Machine-learning estimates.

Formula  Symmetry  Theory  Predicted band gap Eg [eV]
rhombohedral barium plutonium bromide (BaPuBr₆)  R-3  ML-DFT-HSE06  2.05
orthorhombic francium nickel selenide (Fr₂Ni₃Se₄)  Fmmm  ML-DFT-HSE06  1.98